# Estimates from a network trained on simulations for known or invented materials (not simulated directly)

We ran ML-r²SCAN on rhombohedral MgIn₂F₈ (space group R3m, rhombohedral) (temp. 300 K) and found that its phonon frequency below which 50% of the heat is carried is 55.0 1/cm.

We ran ML-r²SCAN on orthorhombic Ba(OH)₂·H₂O (space group Pmc2₁, orthorhombic) (temp. 300 K) and found that its phonon frequency below which 50% of the heat is carried is 43.4 1/cm.

When monoclinic ordered Ga₀.₁₂₅Al₀.₈₇₅N (space group Cm, monoclinic) (temp. 300 K) is calculated with ML-r²SCAN, the phonon frequency below which 50% of the heat is carried is 118 1/cm.

When rhombohedral Ni₂GaVO₆ (space group R3, rhombohedral) (temp. 300 K) is calculated with ML-r2SCAN+U, the phonon frequency below which 50% of the heat is carried is 72.9 1/cm.